Estimated by a model fitted to DFT

formula & functional & remark & work of separation W$_{sep}$ [J/m^2] \\
\hline
hexagonal NiSb(10-10) on tetragonal Mo$_2$B(001) & ML-r2SCAN+rVV10 & - & 2.72 \\
Pm-3m LaPb3(110) on P4/nmm LaOF(101) & ML-r2SCAN+rVV10 & this method failed a lab check: work of separation & 0.9 \\